ML-r2SCAN predicts that amorphous 81.9Nb<sub>2</sub>O<sub>5</sub>–8.6Ta<sub>2</sub>O<sub>5</sub>–9.5SiO<sub>2</sub> (mol%) (remark: a learned potential made the glass) has a static dielectric constant of 22.